Rough figures, taken from calculations and perturbed at random.

For the valence band offset E_v(Hg₀.₀₆₂₅Zn₀.₉₃₇₅Te) − E_v(CdSe) for the Hg₀.₀₆₂₅Zn₀.₉₃₇₅Te/CdSe interface, (110) orientation, at the in-plane lattice constant of GaSb, the approximate HSE06 + SOC value is about 0.7 eV.
This section concerns the Sn-doped a-Ti₀.₅₀Si₀.₅₀/Si contact (sample 23, dopant on Si site 3 in the film, coordination 5 Ti + 2 Si), whose electron injection barrier shift in approximate r2SCAN (VASP, relaxed, k points: 4, spin orbit: False) is -0.13 eV.
What does approximate HSE06 give for the complex binding energy (positive = bound) for Fermi energy at the conduction band edge of a pair made of a substitutional scandium impurity at the gallium site and a substitutional boron impurity at the gallium site in wurtzite GaN? about 0.0 eV.
With exchange and correlation described by approximate r2SCAN (Ansatz, on VASP's structure, k points: 3), the electron injection barrier shift for As for Si in plane 2 (site 7, with 2 Ti and 4 Si as neighbours) at a contact of amorphous Ti0.50Si0.50 on Si, wide sample 1 is about -0.11 eV.
According to approximate r2SCAN+rVV10 with HSE06 band edges, the valence band offset E_v(MoO₃) − E_v(GeS) for GeS/MoO₃ bilayer (remark: unreliable, as it has next to no gap; this method failed a lab check: barrier for holes) equals -2.04 eV.
Q: What is the approximate HSE06 (2+/3+) triple donor level below the conduction band for a pair made of a substitutional yttrium impurity at the zirconium site and a substitutional nitrogen impurity at the oxygen site in HfZrO₄ (Pc, atomically ordered alloy)? A: 3.57 eV.
The approximate r2SCAN data give the segregation energy from bulk InP for Fe replacing Ga or In at the interface of In₀.₅Ga₀.₅As grown on InP(001) (impurity sheet density 1.43×10¹⁴ cm⁻²) as -0.1 eV.
Next is diffusion of interstitial hafnium in GaP (F-43m, zinc-blende, charge state +4), where approximate r2SCAN puts the three-dimensional migration energy at about 2.5 eV.
In the case of a substitutional boron impurity at the silicon site in low quartz (SiO₂), the (-/0) acceptor level above the valence band from approximate r2SCAN is 0.81 eV.
The value we adopt for the approximate r2SCAN segregation energy per point defect of a (11-21) grain boundary in Ru with O in hole 1 and C in hole 3 is about -0.88 eV.
When diffusion of interstitial chromium in HfO₂ (Pca2₁, polar orthorhombic, charge state 0, unpaired electrons: 2) (remark: If the spin changes on the way, to 4 unpaired electrons, the barrier in r2SCAN could be as low as 1.75 eV; If the spin changes on the way, to 4 unpaired electrons, the barrier in HSE06 could be as low as 1.60 eV) is treated with approximate r2SCAN, the E_m in the (0 1 0) plane (upper bound) is 2.53 eV.
The short answer is that the approximate LDA (VASP, on a learned potential's structure) segregation energy per point defect for the Cu Σ5(100) twist GB containing a vacancy at the compressed site is about -0.1 eV.
Within the approximate r2SCAN approximation, the E_mig along [0 0 1] for vacancy-mediated nitrogen diffusion on the oxygen sublattice in SiO₂ (P3₂21, α-quartz, charge state -1) (remark: At the highest saddle the closed shell isn't the lowest electronic state) takes the value about 4.67 eV.
The valence band offset E_v(BaZnO₂) − E_v(Si) that approximate r2SCAN+rVV10 with HSE06 band edges assigns to BaZnO₂ (10-10)/Si (111) is -2.6 eV.
System: vacancy-mediated phosphorus diffusion on the tellurium sublattice in ZnTe (F-43m, zinc-blende, charge state -1); functional: approximate r2SCAN; three-dimensional migration energy: 2.26 eV.
